Machine-learning estimates, not calculations

hafnium(10$\bar{1}$1) deposited on fcc cobalt(111) by ML-estimated r2SCAN+rVV10 -> work of separation 4.37 J/m²
V$_{2}$GaC(0001) deposited on CuBSe$_{2}$(101) by ML-estimated r2SCAN+rVV10 (remark: this method failed a lab check: work of separation) -> work of separation 2.75 J/m²
P-421c Pd4S(100) on P63/mmc TaS2(0001) by ML-estimated r2SCAN+rVV10 -> work of separation 1.6 J/m²
strontium nitride bromide (0001) deposited on thallium indium diselenide (100) by ML-estimated r2SCAN+rVV10 -> work of separation 0.61 J/m²
Sn(100) on Al-ended Ti2AlC(0001) (211 MAX structure) by ML-estimated r2SCAN+rVV10 (remark: this method has passed no lab check, and failed one on pairs that react) -> work of separation 1.51 J/m²
film of cerium(111) on hafnium silicate (100) (zircon structure) by ML-estimated r2SCAN+rVV10 (remark: this method failed a lab check: a work of adhesion's change between two substrates) -> work of separation 1.54 J/m²
tantalum disulfide (0001) deposited on nickel nitride (11$\bar{2}$1) by ML-estimated r2SCAN+rVV10 -> work of separation 1.65 J/m²
Pm-3m FeRh(110) on P63/mmc Mg(10-11) by ML-estimated r2SCAN+rVV10 -> work of separation 2.48 J/m²
Fm-3m Cu(100) on I4/mcm Zr2Si(211) by ML-estimated r2SCAN+rVV10 -> work of separation 3.13 J/m²
nickel arsenide (10$\bar{1}$0) deposited on NbRuSb(110) by ML-estimated r2SCAN+rVV10 (remark: this method failed a lab check: work of separation) -> work of separation 2.15 J/m²
Sr(001) on MoO2(010) (tugarinovite structure) by ML-estimated r2SCAN+rVV10 (remark: this method has passed no lab check, and failed one on pairs that react) -> work of separation 2.25 J/m²
scandium trialuminide (110) deposited on dinickel boride (101) by ML-estimated r2SCAN+rVV10 -> work of separation 3.85 J/m²
film of CuPd(110) on B-terminated magnesium diboride (0001) (aluminium diboride structure) by ML-estimated r2SCAN+rVV10 (remark: this method has passed no lab check, and failed one on pairs that react) -> work of separation 4.08 J/m²
film of lanthanum(111) on dimolybdenum carbide (111) (ζ-Fe2N structure) by ML-estimated r2SCAN+rVV10 (remark: this method has passed no lab check, and failed one on pairs that react) -> work of separation 3.05 J/m²
Y$_{4}$C$_{5}$(010) deposited on BiCuS$_{2}$(001) by ML-estimated r2SCAN+rVV10 (remark: this method failed a lab check: work of separation) -> work of separation 2.42 J/m²
YGa$_{2}$(11$\bar{2}$0) deposited on diplatinum silicide (112) by ML-estimated r2SCAN+rVV10 -> work of separation 2.76 J/m²
bismuth(01$\bar{1}$2) deposited on Co$_{2}$AlSi$_{2}$(0001) by ML-estimated r2SCAN+rVV10 -> work of separation 1.34 J/m²
CaO$_{2}$H$_{2}$(0001) deposited on Y$_{3}$TaO$_{7}$(110) by ML-estimated r2SCAN+rVV10 -> work of separation 0.91 J/m²
cobalt monosilicide (100) deposited on CdZnTe$_{2}$(100) [zincblende (110)] by ML-estimated r2SCAN+rVV10 (remark: this method failed a lab check: work of separation) -> work of separation 1 J/m²
titanium disilicide (021) [Cmcm] deposited on niobium diarsenide (001) by ML-estimated r2SCAN+rVV10 -> work of separation 2.61 J/m²
Pnma CoB(001) on C2/c LiTa3O8(010) by ML-estimated r2SCAN+rVV10 (remark: this method failed a lab check: work of separation) -> work of separation 1.8 J/m²
thulium(10$\bar{1}$1) deposited on lanthanum oxytelluride (103) by ML-estimated r2SCAN+rVV10 (remark: this method failed a lab check: work of separation) -> work of separation 1.71 J/m²
ruthenium dioxide (100) deposited on FeNi(101) by ML-estimated r2SCAN+rVV10 -> work of separation 3.73 J/m²
Pm-3m ScAl3(110) on P4/mmm BaNb7O9(001) by ML-estimated r2SCAN+rVV10 -> work of separation 1.72 J/m²